InGaP (81.25% In)/In0.8125Al0.1875As0.25P0.75 interface, coherently strained to (110)-oriented InP | ML-HSE06 + SOC (remark: this method failed a lab check) | electron barrier from the first layer into the second 0.14 eV